{"compound": "orthorhombic tricalcium diphosphide (Ca₃P₂)", "space_group": "Pnma", "method": "ML-r2SCAN and r2SCAN+rVV10", "total (electronic + ionic) dielectric constant": 16}